Values estimated by a neural network (not calculations):

| Crystal | Space group | System | Functional | Result |
|---|---|---|---|---|
| GaY3CeLi4SiS11 | #166 | at 300 K | ML-r²SCAN | monoisotopic lattice thermal conductivity 1.77 W m⁻¹ K⁻¹ |
| Pd2GaNaO6 | #15 | - | ML-r²SCAN | average LTC at 300 K excluding isotope scattering, from r2SCAN Boltzmann transport calculations 10.3 W m⁻¹ K⁻¹ |
| ThPd2La4Te8 | #6 | temperature: 300 | ML-r2SCAN+rVV10 | average LTC at 300 K excluding isotope scattering, from r2SCAN Boltzmann transport calculations 0.73 W m⁻¹ K⁻¹ |
| CaBr2 | Pnnm | at 300 K | ML-r2SCAN+rVV10 | monoisotopic lattice thermal conductivity 1.66 W m⁻¹ K⁻¹ |
| WSrBa2O6 | #87 | - | ML-r²SCAN | average LTC at 300 K excluding isotope scattering, from r2SCAN Boltzmann transport calculations 1.04 W m⁻¹ K⁻¹ |
| PrInS3 | C2/m | at 300 K | ML-r²SCAN | monoisotopic lattice thermal conductivity 2.00 W m⁻¹ K⁻¹ |
| RaGa2H7 | P41212 | at 300 K | ML-r²SCAN | monoisotopic lattice thermal conductivity 1.03 W m⁻¹ K⁻¹ |
| K4Y2MgGa2N6 | C2/m | temperature: 300 | ML-r²SCAN | average LTC at 300 K excluding isotope scattering, from r2SCAN Boltzmann transport calculations 4.8 W m⁻¹ K⁻¹ |
| SnZrOs2 | #225 | temperature: 300 | ML-r²SCAN | average LTC at 300 K excluding isotope scattering, from r2SCAN Boltzmann transport calculations 27.9 W m⁻¹ K⁻¹ |
| RuAgF5 | #15 | at 300 K | ML-r²SCAN | monoisotopic lattice thermal conductivity 1.03 W m⁻¹ K⁻¹ |
| Co3Rb2S4 | #72 | at 300 K | ML-r²SCAN | monoisotopic lattice thermal conductivity 2.04 W m⁻¹ K⁻¹ |
| Bi2YCs3 | #72 | - | ML-r²SCAN | average LTC at 300 K excluding isotope scattering, from r2SCAN Boltzmann transport calculations 0.42 W m⁻¹ K⁻¹ |
| CdGe2O5 | #2 | at 300 K | ML-r²SCAN | monoisotopic lattice thermal conductivity 3.7 W m⁻¹ K⁻¹ |
| SrGe(PO4)2 | C2/c | at 300 K | ML-r²SCAN | monoisotopic lattice thermal conductivity 3.7 W m⁻¹ K⁻¹ |
| Bi3Ag2Sc10P2O27 | #2 | at 300 K | ML-r2SCAN+rVV10 | monoisotopic lattice thermal conductivity 2.80 W m⁻¹ K⁻¹ |
| La2Hf2O7 | Cmc21 | at 300 K | ML-r²SCAN | monoisotopic lattice thermal conductivity 2.01 W m⁻¹ K⁻¹ |
| Ac3Dy5O12 | #24 | at 300 K | ML-r²SCAN | monoisotopic lattice thermal conductivity 6.0 W m⁻¹ K⁻¹ |
| Sr2HfN2F2 | #164 | at 300 K | ML-r²SCAN | monoisotopic lattice thermal conductivity 5.2 W m⁻¹ K⁻¹ |
| NbGa3Cd3Si2O14 | #150 | at 300 K | ML-r²SCAN | monoisotopic lattice thermal conductivity 1.53 W m⁻¹ K⁻¹ |
| SrCaW3O8 | P63mc | temperature: 300 | ML-r²SCAN | average LTC at 300 K excluding isotope scattering, from r2SCAN Boltzmann transport calculations 5.2 W m⁻¹ K⁻¹ |
| YGdO2S | #1 | temperature: 300 | ML-r²SCAN | average LTC at 300 K excluding isotope scattering, from r2SCAN Boltzmann transport calculations 9.0 W m⁻¹ K⁻¹ |
| Li3Rb6Se2F17 | #164 | at 300 K | ML-r²SCAN | monoisotopic lattice thermal conductivity 0.83 W m⁻¹ K⁻¹ |
| Zn2TaP3 | #36 | - | ML-r²SCAN | average LTC at 300 K excluding isotope scattering, from r2SCAN Boltzmann transport calculations 13.9 W m⁻¹ K⁻¹ |
| Ti3Pb2O8 | #12 | at 300 K | ML-r2SCAN+U | monoisotopic lattice thermal conductivity 2.10 W m⁻¹ K⁻¹ |